Machine-learning estimates for real and hypothetical materials.

Compound  Functional  Mass per unit volume [g/cm^3]
amorphous Y38Si31Sc19Sr12 oxide  an ML model of a learned potential  4.07
a-Si–Te (13 at.% Si and 87 at.% Te)  an ML model of a learned potential  5.24
a-Ge–Te–Se–S (37 at.% Ge, 41 at.% Te, 13 at.% Se and 9 at.% S)  an ML model of a learned potential  4.82
amorphous Y70Pt30 oxide  an ML model of a learned potential  5.08
amorphous Si53Sn47 oxide  an ML model of a learned potential  3.30
a-SiMgO<sub>x</sub> (Si:Mg = 63:37)  an ML model of a learned potential  2.46
a-SiMgAlO<sub>x</sub> (Si:Mg:Al = 48:33:19)  an ML model of a learned potential  2.55
a-Se–S (47 at.% Se and 53 at.% S)  an ML model of a learned potential  2.99
a-Ga–Ge–Sb–Se (15 at.% Ga, 11 at.% Ge, 17 at.% Sb and 57 at.% Se)  an ML model of a learned potential  4.91
amorphous As63Al37 oxynitride with 24% N  an ML model of a learned potential  3.73
amorphous Si91Y9 oxynitride with 40% N  an ML model of a learned potential  2.88
a-Sr-Si-Ta-O-N (cation ratio Sr:Si:Ta = 43:41:16, N/(N+O) = 0.39)  an ML model of a learned potential  4.53
a-Ga–Si–As–Se–S (9 at.% Ga, 16 at.% Si, 38 at.% As, 11 at.% Se and 26 at.% S)  an ML model of a learned potential  3.40
a-SiLaO<sub>x</sub> (Si:La = 93:7)  an ML model of a learned potential  2.45
a-Si–Te (21 at.% Si and 79 at.% Te)  an ML model of a learned potential  4.80
a-Si–As–Se (13 at.% Si, 25 at.% As and 62 at.% Se)  an ML model of a learned potential  3.74